Compound  Space group  Method  Stiffness coefficient c44 [GPa]
SmIn2B2  Fddd  ML-r2SCAN meta-GGA  39.1
ScRh5F12  P-1  ML-r2SCAN meta-GGA  27.5
BaCaSn4O7  Cc  ML-r2SCAN+U  27.0
Mn6Cr3Co2Ni3As11  C2/m  ML-r2SCAN meta-GGA  51.6
Ca2Pd3IrSn4  P-4m2  ML-r2SCAN meta-GGA  24.6
BaMoIr2  Fm-3m  ML-r2SCAN meta-GGA  40.9
Ca4Mn3Ce  P4/mmm  ML-r2SCAN meta-GGA  22.2
Tb6PdI10  P-1  ML-r2SCAN+rVV10  13.0
Rb2ScIn7  P-4m2  ML-r2SCAN meta-GGA  18.2
Ba2Rh  I4/mcm  ML-r2SCAN meta-GGA  10.4
GdNi2Ga  Pmma  ML-r2SCAN meta-GGA  47.2
SrInAu2Al  I-4m2  ML-r2SCAN meta-GGA  27.2
Hf3Zr3InAsP  P4/mmm  ML-r2SCAN meta-GGA  70.6
Eu2PdPt3Al4  P-4m2  ML-r2SCAN meta-GGA  39.0
Sr2MoRhTi2  P-4m2  ML-r2SCAN meta-GGA  10.9
CaBi5  P2_1/m  ML-r2SCAN meta-GGA  13.1
ScTa4O12  P-1  ML-r2SCAN+U  71.6
SrCaAg2P2  P-3m1  ML-r2SCAN meta-GGA  32.1
LuTi2Ga4  I4/mmm  ML-r2SCAN meta-GGA  60.2
TbN  Fm-3m  ML-r2SCAN meta-GGA  125.9
Tb2Ru2GaSn  Cm  ML-r2SCAN meta-GGA  54.4
Y3Sc2Cd3  Immm  ML-r2SCAN meta-GGA  40.2
Sr2CaAl12Sb6  R32  ML-r2SCAN+rVV10  24.8
AlV6S12  P2_12_12_1  ML-r2SCAN meta-GGA  44.6
VMnMgB  P-3m1  ML-r2SCAN meta-GGA  55.4
Ca2PtInO6  P2_1/c  ML-r2SCAN meta-GGA  68.8
MnYAlS4  Imma  ML-r2SCAN meta-GGA  40.3
Co5Ge7  P63/mmc  ML-r2SCAN meta-GGA  80.3
Fe2PtAl3  P4/mmm  ML-r2SCAN meta-GGA  110.1
Na2Mg5(PO4)4  P-1  ML-r2SCAN meta-GGA  56.5
Sc12FeCo2Sn2Rh3  P-1  ML-r2SCAN meta-GGA  37.1
MoPtRh6  P4/mmm  ML-r2SCAN meta-GGA  187.2